Surrogate-model predictions for real and hypothetical materials (not first-principles results)

With ML-r²SCAN, we obtain for TaPd$_{12}$Ga$_3$ (space group Cccm) a modulus of rigidity (G) of 62 GPa.
With ML-r2SCAN+rVV10 on a learned potential's paths, we obtain for migration of the S interstitial in FeCr$_2$SeS$_3$ (space group Imm2) (path: the easiest) a migration barrier of 0.4 eV.
With ML-HSE, we obtain for Nd2TeTiO6 (space group P21/c) (remark: 4f levels left out) an estimated E$_g$ of 2.2 eV.
With ML-r²SCAN, we obtain for CaCo$_{21}$As$_2$Pd$_5$ (space group P4/mmm) a modulus of rigidity (G) of 58 GPa.
With ML-r2SCAN+rVV10 with HSE06 band edges, we obtain for tin(100)/calcium fluoride (110) an n-SBH of 4.4 eV.
With ML-r²SCAN, we obtain for Hf$_3$Zr$_6$O (space group Cmc2$_1$) a ΔE$_f$ of -0.6 eV/atom.
Calculations on chromium nitride (100) covered by titanium disilicide (111) [Fddd] with ML-r2SCAN+rVV10 (remark: this method failed a lab check) yield a work of separation of 1.6 J/m².
With an ML model of the study of adsorption in HSE06+D4 (starting from r2SCAN's structures), we obtain for Si$_3$S$_7$(010) (space group P2$_1$/c) an adsorption energy ΔE_S calculated with HSE06+D4 of 1.0 eV.
With an ML model of a dielectric-dependent hybrid + SOC, we obtain for BiAl0.75Y0.25O3/LaScO3 on SmScO3(001) (remark: this method failed a lab check) a VBO (BiAl$_{0.75}$Y$_{0.25}$O$_3$ − LaScO$_3$) of 0.5 eV.
With ML-r2SCAN, averaged at 300 K, over all directions, we obtain for ZrTa$_2$Cd$_2$Ni$_2$O$_{11}$ (space group P-1) a ⟨m$_h$*⟩ of 5 mₑ.
Calculations on Fr$_2$GeSiTe$_4$ (space group C2) with ML-r2SCAN+rVV10 yield a bulk modulus B$_0$ of 12 GPa.
With an ML model of the study of adsorption in HSE06+D4 (starting from r2SCAN's structures), we obtain for Ti$_3$Rh$_3$Ga$_2$(01-15) (space group R3m) an E$_{ads}$ of OH (HSE06+D4) of -2.0 eV.
With ML-r2SCAN with hybrid band edges, we obtain for amorphous Y$_{0.9}$Ti$_{0.1}$O$_{1.33}$N$_{0.15}$ on ML tungsten diselenide (remark: a learned potential made the glass; this method failed a lab check) a conduction band offset (CBO, Y$_{0.9}$Ti$_{0.1}$O$_{1.33}$N$_{0.15}$ relative to WSe$_2$) of 2.6 eV.
With ML-r2SCAN+rVV10, we obtain for the (100) surface of Nb9Te8Mo2Pt6 (space group P1) a work function of 4.4 eV.
With ML-r2SCAN with HSE06 band edges, we obtain for the SiGe(110)–Zr$_3$Cu$_4$Si$_2$ interface (remark: this method failed a lab check) an n-SBH of 0.5 eV.
With ML-r²SCAN, we obtain for Ti$_{19}$Fe$_2$Cu$_3$Sn$_6$Pt$_2$ (space group Cm) a bulk modulus B$_0$ of 126 GPa.